Estimates, from a fitted model

ML-estimated volume per atom V₀ [Å³]
La3Br5C, 30.6
GdBa(WO4)2, 14.09
Si6AsH6BrO3, 16.49
Ge2O7S3Sm4, 15.78
Cs2Li2IrO4, 16.71
EuBi2FO4, 15.29
Cs3Zr6BeSb15, 29.8
Ti2H2O3, 8.69